To the reader: each result here is what a machine-learned model estimates the named functional would give, not a calculation or measurement. Some random noise has been added.

For TiN (001) on Zr-terminated aluminium diboride-structured ZrB2 (0001) with B at 0.23 monolayer coverage between them (remark: this method has passed no lab check, and failed one on pairs that react), we find the ML-predicted r²SCAN+rVV10 relaxed work of adhesion to be 3.50 J/m².
In ML-predicted HSE06, the pairing energy for neutral pair from neutral constituents (energy released on pairing) associated with a silver–gallium defect pair (Ag_Ge–Ga_Ge) in rutile germanium dioxide is about 0.2 eV.
Using ML-predicted r²SCAN, we find that the relaxed work of separation (cost per unit area of detaching the film, with the impurity on the more favourable face) for the Ir (001)/rutile-structured IrO2 (101) boundary decorated with N at a dose of 1.1e15 cm^-2 (remark: not checked against measurements) is 0.6 J/m².
Evaluating the binding energy of the complex (positive means attraction) for neutral pair from neutral constituents for P on O's site next to interstitial C in wurtzite BeO (P63mc) with ML-predicted HSE06 gives about 3.3 eV.
Question: For Bi on F's site next to W on Ca's site in CaF2 (Fm-3m), what is the binding energy (positive if they attract) (between neutral defects) in ML-predicted HSE06? Answer: 5.9 eV.
Entry for the interface between TiAl (101) and CrB-structured TaB (111) containing 1.2e15 atoms/cm² of Al (remark: not checked against measurements): ML-predicted r²SCAN relaxed interfacial work of separation = 2.8 J/m².
